Estimates, from a fitted model

Columns: ML-estimated energy gap [eV]; ML-estimated total thermal conductivity [W/(m K)]; ML-estimated Young's modulus [GPa]; ML-estimated Debye temperature Θ_D [kelvins]; ML-estimated average volume per atom [Å^3]
Ba2.23La0.77Sn0.67Bi2.33Se8: 0.80 0.39 53 186 30.2
Ba1 Ca1 La2 O5: 4.85 1.4 132 365 16.86
orthorhombic Ag1 Br2 I1 K2 (Pnma): 3.39 0.37 20.0 142 34.0
Nb1 O4: 2.93 3.2 59 303 14.78
Dy3 In1 S6: 2.07 1.3 85 274 22.4
Mn0.51Zn0.49TiO3 (R-3): 2.37 2.9 185 528 10.69
SmSeBr0.75I0.25: 2.43 1.2 38.1 170 31.5
cubic Si0.8Ge0.2O2 (Fm-3m): 7.07 6.5 127 591 12.85
BaSn(SiS3)3: 3.24 0.8 44.8 267 24.3
K1 O6 Sc1 Te2: 4.06 1.6 56 281 16.53
Zr2OP0.3N1.7: 2.31 6.3 242 529 12.90
K3 P5 S18 Zr2: 2.67 1.1 27.1 223 25.1
Ag1 Sb1 Se1 Te1: 0.37 0.76 49.1 179 26.3
orthorhombic Cd1 Cl1 Sc1 Se2 (Pnma): 2.14 1.6 51 211 24.6
KCu2NaS2.97Se0.03: 1.10 1.1 42.5 260 20.6
Ho0.18Sc0.82CuS2: 1.85 1.6 98 331 18.59
GeAs1.99C0.01: 1.06 5.8 53 243 22.9
orthorhombic CaSbAg0.9Cu0.1 (Pnma): 0.67 1.3 72 240 24.6
Cu1 S3 Sr1 Y1: 2.55 1.7 83 304 21.6
RbNiI3: 1.48 0.67 18.6 121 35.3
Na0.8SrAg0.2CS3F (P-6m2): 3.25 1.0 38.0 264 20.6
Bi1 K3 Nb2 S11: 1.74 0.8 29.5 208 25.8
Ag3 I1 Se1: 0.74 0.26 32.6 138 24.2
In2 Se6 Si1 Tl2: 2.00 0.43 30.5 152 28.8
Sb2SI2O11: 3.36 2.3 60 260 15.25
NiGeO3: 3.77 10 249 607 9.82
Bi1 Cs1 O6 Ti2: 3.20 1.4 117 339 14.06
F0.02H1.98: 13.90 3.5 2.38 126 13.42
Ge1 K1 Se4 Y1: 2.24 1.1 33.2 189 28.5
MgMoO3.96S0.04: 4.75 2.5 88 409 13.82
Cs2Sn0.98Te0.02Cl6: 4.28 0.78 13.1 130 31.0
Rb2AgP: 1.41 1.0 24.0 157 31.1